Surrogate-model predictions

crystal; theory; remark; work of separation [J/m^2]
Mo2B (001)/WSe2 (0001); estimated r2SCAN+rVV10; this method failed a lab check: work of separation; 1.5
NiSb (0001)/BaTiSi3O9 (0001); estimated r2SCAN+rVV10; this method failed a lab check: work of separation; 1.5
Pm-3m Cu3Au(111) on Pmmn Cu3Al(100); estimated r2SCAN+rVV10; -; 3.3
Y4C5 (100)/Ni (100); estimated r2SCAN+rVV10; -; 2.3
Pt6Si5 (001)/Pb (111); estimated r2SCAN+rVV10; -; 2.2
BAs (110)/SrS2 (112); estimated r2SCAN+rVV10; -; 0.7
Fm-3m ThN(100) on P6/mmm YCu5(0001); estimated r2SCAN+rVV10; -; 2.3
I-4 Ti3Ge(101) on Pna21 MgGeN2(010); estimated r2SCAN+rVV10; this method failed a lab check: work of separation; 3.2
Mo2N (101)/Si (100); estimated r2SCAN+rVV10; this method failed a lab check: work of separation; 4.8
ThRh3 (111)/LaCd (111); estimated r2SCAN+rVV10; -; 3.2
Ge (100)/AlInAs2 (001) [zincblende (100)]; estimated r2SCAN+rVV10; -; 1
Pt2Ge (10-10)/BaMg2Sb2 (0001); estimated r2SCAN+rVV10; this method failed a lab check: work of separation; 2
Tm (10-10)/GdNbO4 (110); estimated r2SCAN+rVV10; this method failed a lab check: work of separation; 2.1
LaSe (100)/Ni3P (110); estimated r2SCAN+rVV10; -; 2
cubic LaAlO3 (110)/Li2Se (110); estimated r2SCAN+rVV10; -; 0.8
PdGe (101)/BeO (10-10); estimated r2SCAN+rVV10; this method failed a lab check: work of separation; 0.7
NdS (100)/CsBr (100); estimated r2SCAN+rVV10; this method failed a lab check: work of separation; 0.3
AlGaN2 (110) [wurtzite (10-10)]/MgO (100); estimated r2SCAN+rVV10; -; 1.1
TaTe2 (20-1)/trigonal GeO2 (01-11); estimated r2SCAN+rVV10; this method failed a lab check: work of separation; 0.7
Pd3Sn (100)/VH2 (110); estimated r2SCAN+rVV10; -; 3.3
Ce (001) deposited on baddeleyite-structured HfO2 (001); estimated r2SCAN+rVV10; this method failed a lab check: a work of adhesion's change between two substrates; 2.1
Pm-3m HoRh(111) on P63/mmc BN(0001); estimated r2SCAN+rVV10; this method failed a lab check: work of separation; 0.7
Ir3Si4 (100)/SrHCl (001); estimated r2SCAN+rVV10; this method failed a lab check: work of separation; 0.3
I41/a SrMoO4(001) on R-3c NdAlO3(01-12); estimated r2SCAN+rVV10; -; 1.4